Crystal, Space group, Theory, High-frequency dielectric constant
SmNbO4, I41/amd, ML-HSE06 hybrid DFT, 3.5
barium tungstate, "I4_1/a, tetragonal", ML-r²SCANh, 3.1